At the ML-r2SCAN+rVV10 with HSE06 band edges level, Pm-3m TmTl(100) on P41212 SiO2(101) (remark: this method failed a lab check; 4f levels left out) shows an electron Schottky barrier of 1.94 eV.

At the ML-r2SCAN+rVV10 with HSE06 band edges level, a R-3m As (0001) contact on I4/m Ba2CaWO6 (001) (remark: this method failed a lab check) shows an electron Schottky barrier of 1.23 eV.

At the ML-r2SCAN+rVV10 with HSE06 band edges level, a Pnnm PtGe2 (110) contact on F-43m GaAs (110) (remark: this method failed a lab check) shows an electron Schottky barrier of 0.93 eV.

At the ML-r2SCAN+rVV10 with HSE06 band edges level, a Pm-3n W (100) contact on R-3m MgAl2Se4 (0001), lattice match 2 (remark: this method failed a lab check) shows an electron Schottky barrier of 0.38 eV.

According to ML-r2SCAN+rVV10 with HSE06 band edges, a Pm-3m RuAl (110) contact on Pmn2_1 AgCd2GaS4 (100) (remark: this method failed a lab check) has an electron Schottky barrier of 0.35 eV.

At the ML-r2SCAN+rVV10 with HSE06 band edges level, an I4/mmm Pt2Si (101) contact on F-43m BeTe (110) (remark: this method failed a lab check) shows an electron Schottky barrier of 1.65 eV.

According to ML-r2SCAN+rVV10 with HSE06 band edges, a Pm-3m NdCd (100) contact on P6_3mc AlN (10-10) (remark: this method failed a lab check; 4f levels left out) has an electron Schottky barrier of 2.42 eV.

According to ML-r2SCAN+rVV10 with HSE06 band edges, a P6_3/mmc Zr (0001) contact on Pnma As2Se3 (100) (remark: this method failed a lab check) has an electron Schottky barrier of 0.67 eV.

According to ML-r2SCAN+rVV10 with HSE06 band edges, a Fm-3m Al (111) contact on I-42d ZnGeP2 (110) (remark: this method failed a lab check) has an electron Schottky barrier of 1.05 eV.

According to ML-r2SCAN+rVV10 with HSE06 band edges, a Fm-3m Pd (100) contact on P4_2/mnm TiO2 (100) (remark: this method failed a lab check) has an electron Schottky barrier of 0.60 eV.

At the ML-r2SCAN+rVV10 with HSE06 band edges level, a P6_3/mmc Ta4AlC3 (0001) contact on C2/m MnPS3 (001) (remark: this method failed a lab check) shows an electron Schottky barrier of 1.45 eV.

According to ML-r2SCAN+rVV10 with HSE06 band edges, P6/mmm YSi2(10-10) on I-42d CuGaTe2(110) (remark: this method failed a lab check) has an electron Schottky barrier of 0.79 eV.

According to ML-r2SCAN+rVV10 with HSE06 band edges, Fd-3m LiGa(110) on Fm-3m LiH(100), fit 2 (remark: this method failed a lab check) has an electron Schottky barrier of 1.69 eV.

According to ML-r2SCAN+rVV10 with HSE06 band edges, Fm-3m NiSi2(111) on P21/c Ba3As14(001) (remark: this method failed a lab check) has an electron Schottky barrier of 0.72 eV.

According to ML-r2SCAN+rVV10 with HSE06 band edges, a Pm-3n Nb3Pt (110) contact on F-43m GaP (111)B (remark: this method failed a lab check) has an electron Schottky barrier of 1.35 eV.

At the ML-r2SCAN+rVV10 with HSE06 band edges level, a P-6m2 NbN (10-10) contact on F-43m BeS (111)B (remark: this method failed a lab check) shows an electron Schottky barrier of 3.02 eV.